Estimated by a model fitted to DFT

## Sn(100) in contact with C54-structured TiSi<sub>2</sub>(111)
ML-r2SCAN+rVV10 results
remark: this method has passed no lab check, and failed one on pairs that react
work of separation: 1.11 J m-2

## Al(111) on WSi2(101) (molybdenum disilicide structure)
ML-r2SCAN+rVV10 results
remark: this method has passed no lab check, and failed one on pairs that react
work of separation: 2.45 J m-2

## trigonal BeF<sub>2</sub>(10-11) with a cubic KCl(110) overlayer
ML-r2SCAN+rVV10 results
work of separation: 0.77 J m-2

## F-43m TiPtGe(100) on Cmcm Sr3Sn2O7(100)
ML-r2SCAN+rVV10 results
work of separation: 1.95 J m-2

## Fm-3m Ag(100) on Pnma IrSi(101)
ML-r2SCAN+rVV10 results
work of separation: 2.38 J m-2

## rhombohedral InF<sub>3</sub>(01-12) with a hexagonal NbN(10-12) overlayer
ML-r2SCAN+rVV10 results
remark: this method failed a lab check: work of separation
work of separation: 2.67 J m-2

## rhombohedral As(0001) with a cubic Pt(111) overlayer
ML-r2SCAN+rVV10 results
work of separation: 2.14 J m-2

## hexagonal ZrTe(10-10) with a cubic CoS<sub>2</sub>(100) overlayer
ML-r2SCAN+rVV10 results
work of separation: 0.66 J m-2

## rhombohedral KNdTe<sub>2</sub>(10-11) with a tetragonal Bi<sub>2</sub>O<sub>2</sub>Te(112) overlayer
ML-r2SCAN+rVV10 results
work of separation: 0.49 J m-2

## Al(111) on Sr-ended SrZrO3(010) (orthorhombic perovskite structure)
ML-r2SCAN+rVV10 results
remark: this method failed a lab check: a work of adhesion's change between two substrates
work of separation: 1.11 J m-2

## rhombohedral RhF<sub>3</sub>(01-12) with a cubic Rb<sub>2</sub>S(111) overlayer
ML-r2SCAN+rVV10 results
work of separation: 0.95 J m-2

## orthorhombic MoP<sub>2</sub>(021) with a cubic PrHg(110) overlayer
ML-r2SCAN+rVV10 results
work of separation: 2.26 J m-2

## hexagonal ZrNi<sub>3</sub>(10-10) with a hexagonal Sr(10-10) overlayer
ML-r2SCAN+rVV10 results
work of separation: 2.31 J m-2

## cubic TiN(100) with a tetragonal NbP(101) overlayer
ML-r2SCAN+rVV10 results
work of separation: 1.4 J m-2

## rhombohedral MgCN<sub>2</sub>(01-12) with a trigonal SnS<sub>2</sub>(0001) overlayer
ML-r2SCAN+rVV10 results
work of separation: 0.34 J m-2

## P63/mcm Hf5Ge3(0001) on Fd-3m Ge(111)
ML-r2SCAN+rVV10 results
remark: this method failed a lab check: work of separation
work of separation: 2.71 J m-2

## Mg(0001) in contact with Al-terminated LiAlO<sub>2</sub>(101)
ML-r2SCAN+rVV10 results
remark: this method failed a lab check: a work of adhesion's change between two substrates
work of separation: 1.43 J m-2

## cubic TaN(100) with a tetragonal HfSiS(001) overlayer
ML-r2SCAN+rVV10 results
work of separation: 1.24 J m-2

## tetragonal ZnGeAs<sub>2</sub>(101) with a cubic AlAs(110) overlayer
ML-r2SCAN+rVV10 results
work of separation: 0.93 J m-2

## Cmc21 HfGeTe4(010) on P63/mmc Sc2O2S(0001)
ML-r2SCAN+rVV10 results
work of separation: 0.18 J m-2

## R-3m Ba2PCl(0001) on I4/mmm Ba2ZnN2(101)
ML-r2SCAN+rVV10 results
work of separation: 0.24 J m-2

## CuZn(110) in contact with NiSi(011)
ML-r2SCAN+rVV10 results
remark: this method has passed no lab check, and failed one on pairs that react
work of separation: 2.73 J m-2

## cubic SiGe(110) with a cubic Ni(111) overlayer
ML-r2SCAN+rVV10 results
remark: this method failed a lab check: work of separation
work of separation: 3.31 J m-2

## Fm-3m Cu(111) on P63/mmc VP(10-10)
ML-r2SCAN+rVV10 results
work of separation: 2.68 J m-2

## P-6m2 MoP(10-10) on Pm-3m Ni3Si(110)
ML-r2SCAN+rVV10 results
work of separation: 4.09 J m-2

## cubic ZnAl<sub>2</sub>O<sub>4</sub>(110) with a cubic In<sub>2</sub>O<sub>3</sub>(110) overlayer
ML-r2SCAN+rVV10 results
work of separation: 1.8 J m-2

## cubic AgSbF<sub>6</sub>(100) with a tetragonal Mo<sub>5</sub>Si<sub>3</sub>(100) overlayer
ML-r2SCAN+rVV10 results
remark: this method failed a lab check: work of separation
work of separation: 2.32 J m-2

## cubic Ca<sub>3</sub>PN(100) with a tetragonal In(001) overlayer
ML-r2SCAN+rVV10 results
remark: this method failed a lab check: work of separation
work of separation: 1.15 J m-2

## cubic V<sub>3</sub>Sb(100) with a tetragonal Mn<sub>3</sub>Ga(001) overlayer
ML-r2SCAN+rVV10 results
work of separation: 3.64 J m-2

## Fm-3m CeO2(110) on Cmce BaB2Se6(001)
ML-r2SCAN+rVV10 results
work of separation: 0.4 J m-2

## P63/mmc Hf(0001) on R-3c AlF3(0001)
ML-r2SCAN+rVV10 results
remark: this method failed a lab check: work of separation
work of separation: 1.87 J m-2

## orthorhombic Cu<sub>2</sub>HgSiSe<sub>4</sub>(110) with an orthorhombic InGaN<sub>2</sub>(110) [wurtzite (10-10)] overlayer
ML-r2SCAN+rVV10 results
work of separation: 0.88 J m-2